Surrogate-model predictions

At the ML-r²SCAN+rVV10 level, FeSe2(010) on top of TiS3(001) shows an ideal work of separation of 0.31 J/m^2. According to ML-r²SCAN+rVV10, Fm-3m PtIn2(111) on Pnma ZrGe(001) has an ideal work of separation of 1.69 J/m^2. According to ML-r²SCAN+rVV10, HoHg(100) on top of Ti6O(0001) has an ideal work of separation of 3.25 J/m^2. According to ML-r²SCAN+rVV10, P42/n Zr3Si(100) on Pn-3m Ag2O(100) (remark: this method failed a lab check: work of separation) has an ideal work of separation of 4.96 J/m^2. According to ML-r²SCAN+rVV10, CoGa(111) on top of B6O(0001) (remark: this method failed a lab check: work of separation) has an ideal work of separation of 3.53 J/m^2. At the ML-r²SCAN+rVV10 level, TmMg(110) on top of Pt2Si(101) shows an ideal work of separation of 3.69 J/m^2. According to ML-r²SCAN+rVV10, MgB2(10-10) on top of BeS(111)B (remark: this method failed a lab check: work of separation) has an ideal work of separation of 2.39 J/m^2. At the ML-r²SCAN+rVV10 level, LiCl(100) on top of Sr4As2O(001) shows an ideal work of separation of 0.49 J/m^2.